Learned estimates of DFT results for possibly hypothetical materials

compound  space group  system  method  remark  result
AlIn2Rh3  Cmmm, No. 65  (221) slab  ML-r2SCAN+rVV10  -  specific surface energy 1.70 J/m^2
Sn9W  Pm-3m, No. 221  (110) slab  ML-PBEsol  -  workfunction 4.21 eV
Si2P3H  Cmc21  -  ML-r²SCAN  -  average electron effective mass 0.47 m₀
Al(111) on Pb-ended PbTiO3(100) (tetragonal perovskite structure)  -  -  ML-r2SCAN+rVV10  this method failed a lab check  work of separation 0.70 J/m^2
I3NdZn2  P2_1/m, No. 11  (100) slab  ML-r2SCAN+rVV10  4f levels left out  ionization potential (IP) 4.77 eV
CuHfInS3  P2_1/m, No. 11  -  ML-r²SCAN  -  average electron effective mass 0.73 m₀
verneite (Al2Ca3F14Na2)  -  -  ML-r2SCAN+rVV10  -  valence-band hole effective mass 23.4 m₀
Rb2Ge3Pt6Se16  Pmn21  (110) surface, from the bulk band edges  ML-HSE06  -  ionization potential (IP) 5.40 eV